Surrogate-model predictions

Task: estimate the estimated r²SCAN+rVV10 result for zirconium monogermanide (001) grown on AlInP₂ (112) [zincblende (110)] (remark: this method failed a lab check: work of separation).
Answer: work of separation 1.32 J m⁻²

Task: estimate the estimated r²SCAN+rVV10 result for Pm-3m ScPd3(100) on Fm-3m ThGe(100).
Answer: work of separation 2.98 J m⁻²